1. largely disordered PbRu on top of ZrO$_{2}$, interfacial oxygen 7 nm⁻²: ML-r²SCAN (remark: a learned potential made the glass; this method failed a lab check) Φ$_{m}$,eff 4.98 eV
2. Ba0.5Pb0.5TiO3/SrSnO3 on KTa0.25Nb0.75O3(001): an ML model of a dielectric-dependent hybrid + spin-orbit coupling (remark: this method failed a lab check) conduction-band offset (SrSnO$_{3}$ minus Ba$_{0.5}$Pb$_{0.5}$TiO$_{3}$) 0.39 eV
3. LiLaMgSi$_{3}$Pd (Cmcm): ML-r²SCAN bulk resistivity at room temperature 33.9 uOhm cm
4. Ta$_{3}$Ti$_{3}$Cd$_{2}$SnC$_{3}$ (C2): ML-GGA-PBEsol estimated E$_{gap}$ 0.00 eV
5. InZr$_{3}$N$_{5}$ (P6$_{3}$mc): ML-HSE estimated E$_{gap}$ 1.64 eV
6. Cu$_{2}$AlBSe$_{4}$ (I$\bar{4}$): ML-HSEsol static dielectric constant ε$_{0}$ 8.4
7. (211)-oriented Cu$_{2}$MnFe surface (Fm$\bar{3}$m): ML-r²SCAN specific surface energy 1.91 J/m²
8. AuAl$_{4}$N$_{3}$ (P6$_{3}$/mmc): ML-r²SCAN plasma energy ħω_p 3.75 eV
9. (010)-oriented Bi$_{2}$Sb$_{3}$As$_{3}$O$_{12}$ surface (Pc), from the bulk band edges: ML-r²SCAN ionization energy 5.92 eV
10. amorphous Ge$_{14}$Se$_{69}$Te$_{17}$: ML-r2SCAN+rVV10 (remark: a learned potential made the glass) Young modulus 14.2 GPa
11. CdMnPO4 (Cmcm): ML-r2SCAN+U estimated E$_{gap}$ 2.13 eV
12. Ir (Fm$\bar{3}$m), single gold impurity atom: ML-r²SCAN solution energy relative to the elemental solute 1.44 eV
13. (001)-oriented Zr$_{2}$NbHg surface (P4/mmm): ML-r²SCAN specific surface energy 1.40 J/m²
14. amorphous SiO2/HfO2 with an oxide layer of 50% Ho and 50% Y: ML-r²SCAN (remark: a learned potential made the glass; this method failed a lab check; the HfO2 is largely crystalline) change in threshold voltage -0.366 V
15. Y$_{3}$Pa$_{2}$C$_{2}$Cl$_{3}$ (I4mm): ML-r²SCAN estimated E$_{gap}$ 0.00 eV
16. amorphous Hf$_{77}$Co$_{23}$: ML-r²SCAN (remark: a learned potential made the glass; the modulus is about 15% above a fully relaxed glass's) Young modulus 91 GPa